These calculated values have been blurred a little, so none is exact.

Within approximate HSE06, the shift of the band offsets (Si0.5Ge0.5 less Si) for C_Ge or C_Si at the Si0.5Ge0.5/Si(001) interface (1.69 × 10¹⁴ atoms per square centimeter) (remark: the alloy is an ordered stand-in) comes to about 0.0 eV.
The approximate HSE06 result for the shift of the band offsets (AlAs less GaAs) of AlAs on GaAs(001) with H incorporated interstitially at the interface (1.56 × 10¹⁴ atoms per square centimeter) (remark: a nearly equal site gives another shift) is about -0.1 eV.
With the approximate r2SCAN functional, the shift of the band offsets (GaAs less Ge) for Si_Ge at the GaAs/Ge(110) heterointerface (1.46 × 10¹⁴ atoms per square centimeter) works out to -0.06 eV.
Modelling substitutional Sn on Ge or Si sites at the Ge/Si0.25Ge0.75(001) interface (1.59 × 10¹⁴ atoms per square centimeter) (remark: the alloy is an ordered stand-in) with approximate HSE06, one finds that the shift of the band offsets (Ge less Si0.25Ge0.75) is about 0.00 eV.
In approximate r2SCAN, the shift of the band offsets (Si0.5Ge0.5 less Ge) associated with O_i at the Si0.5Ge0.5/Ge(001) heterointerface (1.55 × 10¹⁴ atoms per square centimeter) (remark: the alloy is an ordered stand-in) is about 0.05 eV.
If you need the shift of the band offsets (GaAs less Ge) for C in place of Ge at the interface of GaAs on Ge(001) (0.78×10¹⁴ per cm²), approximate r2SCAN gives about 0.02 eV.
The shift of the band offsets (In0.5Al0.5P less In0.5Ga0.5P) that approximate HSE06 assigns to an interfacial B impurity occupying the Al, Ga or In site in the In0.5Al0.5P-on-In0.5Ga0.5P(001) heterostructure (1.55 × 10¹⁴ atoms per square centimeter) is -0.03 eV.
